Rough figures, taken from calculations and perturbed at random

Within approximate HSE06 hybrid DFT, Hf on Si's site next to interstitial Li in alpha-quartz SiO2 (P3221) is found to have a binding energy (positive if they attract) (between neutral defects) of 0.91 eV.
Within approximate HSE06 hybrid DFT, As migration by the interstitial mechanism in CdTe (F-43m) (zinc-blende, charge -1) is found to have a migration barrier (in all three dimensions) of 0.24 eV.
Within approximate r2SCAN meta-GGA, Znᵢ diffusion in tungsten(IV) sulfide (WS₂) (P6₃/mmc) (bulk 2H, +2 charge state) is found to have a migration barrier (within the (0 0 1) plane) of 0.72 eV.
The complex formed by Y-site Ge and Y-site Ge in bixbyite yttrium sesquioxide was studied in approximate HSE06 hybrid DFT, where its transition level above valence band (+2/0) equals 3.33 eV.
Within approximate HSE06 hybrid DFT, the complex formed by Zn-site Al and Zn-site In in zincite (zinc monoxide) is found to have a binding energy (positive if they attract) (Fermi level at the valence band's top) of -0.64 eV.
Sn on In's site next to a vacancy of Ga in CuAu-I ordered InGaAs2 (P-4m2) (an ordered alloy) was studied in approximate HSE06 hybrid DFT (remark: Sn_In–v_Ga can rearrange into a lower defect; v_Ga can rearrange into a lower defect), where its binding energy (positive if they attract) (between neutral defects) equals 1.47 eV.
Within approximate HSE06 hybrid DFT, Bᵢ diffusion in carborundum (SiC) (P6₃mc) (4H, +1 charge state) is found to have a migration barrier (within the (0 0 1) plane) of 1.05 eV.
The complex formed by a P antisite on the In site and a P antisite on the In site in zinc-blende indium monophosphide (F-43m) was studied in approximate HSE06 hybrid DFT, where its binding energy (positive if they attract) (P_In(+1) + P_In(+1) → P_In–P_In(+2)) equals 0.64 eV.
Within approximate HSE06 hybrid DFT, Si migration by the vacancy mechanism in ZnTe (F-43m) (zinc-blende, on Zn's site, paired with a vacancy of Zn, charge 0) is found to have a migration barrier (in all three dimensions) of 1.96 eV.
Within approximate HSE06 hybrid DFT, the complex formed by Al-site B and N-site O in wurtzite aluminium nitride (P6₃mc) is found to have a transition level above valence band (0/-1) of 5.2 eV.
The complex formed by Ga-site Sn and a native N interstitial in alpha-gallium mononitride was studied in approximate HSE06 hybrid DFT, where its binding energy (positive if they attract) (Sn_Ga(+1) + N_i(+1) → Sn_Ga–N_i(+2)) equals -0.71 eV.
The complex formed by Al-site Ca and interstitial Cu in sapphire (aluminum(III) oxide) was studied in approximate HSE06 hybrid DFT, where its transition level below conduction band (+2/+1) equals 6.79 eV.